Within ML-r²SCAN, MoSi (Cmcm) (remark: without LO-TO splitting) is found to have a highest phonon wavenumber at q = 0 (without LO–TO splitting) of 452 cm⁻¹. AlNa$_{2}$K$_{2}$PO$_{6}$ (P2$_{1}$/m) was studied in ML-r²SCAN (remark: without LO-TO splitting), where its highest phonon wavenumber at q = 0 (without LO–TO splitting) equals 1089 cm⁻¹. AcSbS$_{3}$ (Pna2$_{1}$) was studied in ML-r²SCAN+rVV10 (remark: without LO-TO splitting), where its highest phonon wavenumber at q = 0 (without LO–TO splitting) equals 336 cm⁻¹. Within ML-r²SCAN, RbSbF$_{6}$ (rubidium hexafluoroantimonate) (R-3) (remark: without LO-TO splitting) is found to have a highest phonon wavenumber at q = 0 (without LO–TO splitting) of 635 cm⁻¹. Within ML-r²SCAN, Hf$_{4}$Te$_{6}$IrS$_{2}$ (P2$_{1}$/m) (remark: without LO-TO splitting) is found to have a highest phonon wavenumber at q = 0 (without LO–TO splitting) of 316 cm⁻¹. PaCrSr$_{2}$S$_{6}$ (P2$_{1}$/c) was studied in ML-r²SCAN (remark: without LO-TO splitting), where its highest phonon wavenumber at q = 0 (without LO–TO splitting) equals 387 cm⁻¹. Cu$_{2}$Cr$_{2}$Y$_{4}$Cs$_{2}$S$_{11}$ (P2$_{1}$) was studied in ML-r²SCAN (remark: without LO-TO splitting), where its highest phonon wavenumber at q = 0 (without LO–TO splitting) equals 373 cm⁻¹. Within ML-r²SCAN, Ga$_{2}$AlBeGeN$_{5}$ (Pmn2$_{1}$) (remark: without LO-TO splitting) is found to have a highest phonon wavenumber at q = 0 (without LO–TO splitting) of 832 cm⁻¹.